- InSe (0001) (R3m)/SrN$_2$O$_6$ (111) (Pa$\bar{3}$) heterojunction, fit 2: ML-r2SCAN+rVV10 with HSE06 band edges valence band offset ΔE$_v$ (positive if lower in SrN$_2$O$_6$) 4.3 eV
- BL NiS$_2$: ML-r2SCAN+rVV10 (remark: this method failed a lab check) work of separation 0.45 J/m^2